ML estimates for real and hypothetical materials.

1. NaInSnSe<sub>3</sub> in Cmcm, No. 63: ML-r2SCAN and r2SCAN+rVV10 optical dielectric constant 10
2. KPrF<sub>4</sub> in Pnma, No. 62: ML-DFT-HSE06 optical dielectric constant 2.2
3. BiAsO2S in P21/c: ML-DFT-r2SCAN effective mass of electrons 0.6 m_0
4. Fr2CdBi4Te7Se in P21/m, (001) surface: ML-DFT-r2SCAN ionisation energy 4.3 eV
5. In<sub>2</sub>O<sub>3</sub>-MgO-ZnO glass (molar ratio 50.4:28.6:21.1): ML-r2SCAN+rVV10 (remark: a learned potential made the glass) density 6.2 g/cm^3
6. Sc2TaS6 in C2/m: ML-DFT-r2SCAN estimated band gap E<sub>g</sub> 0.0 eV
7. CuCd<sub>3</sub>Ta<sub>4</sub>O<sub>14</sub> in C2/m, No. 12, (010) surface plane: ML-DFT-r2SCAN surface energy 1.2 J m-2
8. AgCu<sub>3</sub>O<sub>2</sub> in I4<sub>1</sub>32, No. 214, interstitial Li (Li<sub>i</sub>), in the growth that favours it most: ML-r2SCAN with HSE06 band edges (remark: further charges may be stable) defect formation enthalpy with the Fermi energy at midgap 1.4 eV
9. Tl<sub>3</sub>Cd<sub>2</sub>Cl<sub>7</sub> in I4/mmm, No. 139: ML-r2SCAN+U+rVV10 estimated band gap E<sub>g</sub> 3.5 eV
10. Mg<sub>3</sub>TaN<sub>4</sub> in I4/mmm, No. 139, (103) surface plane: ML-DFT-r2SCAN surface energy 1.2 J m-2
11. MgSe/Hg<sub>0.3125</sub>Cd<sub>0.625</sub>Mg<sub>0.0625</sub>Te heterojunction, coherently strained to (001)-oriented CdTe: ML-HSE06 + spin-orbit coupling (remark: this method failed a lab check) valence band step from Hg<sub>0.3125</sub>Cd<sub>0.625</sub>Mg<sub>0.0625</sub>Te to MgSe -1.3 eV
12. BaY<sub>2</sub>In<sub>3</sub> in P4/mmm, No. 123: ML-DFT-r2SCAN bulk modulus B 45 GPa
13. NaInS<sub>2</sub> in I-42d, No. 122, In–Na antisite pair, charge: 0: ML-DFT-r2SCAN antisite pair formation energy (nearby sites) 1.4 eV
14. MgIrGa in Pnma, No. 62: ML-DFT-r2SCAN E<sub>f</sub> -0.5 eV atom⁻¹
15. P63/mmc Ti2AlN(0001) on Fm-3m RbF(100): ML-r2SCAN+rVV10 with HSE06 band edges (remark: this method failed a lab check) n-type SBH 0.9 eV
16. In3GaO6 in Ia-3, F on O's site: ML-r2SCAN with HSE06 band edges (remark: further charges may be stable) donor level (0/+1) above E<sub>v</sub> 2.7 eV
17. Hf5NiSn3 in P63/mcm, (10-10) surface: ML-DFT-r2SCAN surface energy 1.4 J m-2
18. Y3VCo8 in R3m, (11-20) surface: ML-DFT-r2SCAN surface energy 1.7 J m-2
19. a-SiO<sub>2</sub>/a-HfO<sub>2</sub> heterostructure with a ternary oxide interlayer of 75 cation% Al and 25 cation% V: ML-DFT-r2SCAN (remark: a learned potential made the glass; this method failed a lab check; the HfO2 is largely crystalline) Vth change 0.12 V
20. Co<sub>2</sub>Si contact to 6H-SiC (0001): ML-DFT-r2SCAN γ<sub>int</sub> 2.0 J m-2
21. La3InS6 in Cmc21: ML-DFT-r2SCAN optical dielectric constant 5.8
22. K2GeRhF10 in P-3m1: ML-r2SCAN+rVV10 estimated band gap E<sub>g</sub> 0.6 eV
23. CaRu2B2 in Fddd, (001) surface: ML-DFT-r2SCAN surface energy 2.0 J m-2
24. ML ZrSe<sub>2</sub> in contact with TiN (100): ML-r2SCAN+rVV10 with HSE06 band edges (remark: this method failed a lab check) n-type SBH 0.2 eV
25. Re2Tc2S11 in Pmmm: ML-DFT-r2SCAN G 27 GPa
26. Ca<sub>3</sub>YP<sub>8</sub>Pd<sub>32</sub> in P-1, No. 2: ML-DFT-PBEsol room-temperature resistivity 55 micro-ohm cm
27. Cs<sub>2</sub>Rb<sub>2</sub>ZnP<sub>2</sub> in R-3m, No. 166: ML-DFT-HSE06 estimated band gap E<sub>g</sub> 1.4 eV
28. β-Al1.25In0.5Ga0.25O3/β-AlIn0.5Ga0.5O3 on β-Ga2O3(001): an ML model of a dielectric-dependent hybrid + spin-orbit coupling (remark: this method failed a lab check) conduction band step from β-Al<sub>1.25</sub>In<sub>0.5</sub>Ga<sub>0.25</sub>O<sub>3</sub> to β-AlIn<sub>0.5</sub>Ga<sub>0.5</sub>O<sub>3</sub> -0.3 eV
29. Ba in Cu at 450 K: ML-DFT-r2SCAN grain boundary segregation free energy -2.3 eV
30. InAlSb (6.25% In)/In<sub>0.875</sub>Ga<sub>0.125</sub>As<sub>0.9375</sub>P<sub>0.0625</sub> heterojunction, coherently strained to (001)-oriented Zn<sub>0.3125</sub>Mg<sub>0.6875</sub>Se: ML-HSE06 + spin-orbit coupling (remark: this method failed a lab check) valence band step from In<sub>0.875</sub>Ga<sub>0.125</sub>As<sub>0.9375</sub>P<sub>0.0625</sub> to In<sub>0.0625</sub>Al<sub>0.9375</sub>Sb 0.5 eV
31. CdV<sub>4</sub>O<sub>11</sub> in Cmcm, No. 63: ML-DFT-r2SCAN direction-averaged phonon thermal conductivity of the isotopically pure crystal at 300 K from the Boltzmann transport equation with r2SCAN 2.1 W m-1 K-1
32. Al<sub>0.625</sub>Ga<sub>0.375</sub>As<sub>0.125</sub>Sb<sub>0.875</sub>/InAsP (31.25% P) heterojunction, coherently strained to (001)-oriented ZnTe: ML-HSE06 + spin-orbit coupling (remark: this method failed a lab check) valence band step from InAs<sub>0.6875</sub>P<sub>0.3125</sub> to Al<sub>0.625</sub>Ga<sub>0.375</sub>As<sub>0.125</sub>Sb<sub>0.875</sub> 0.4 eV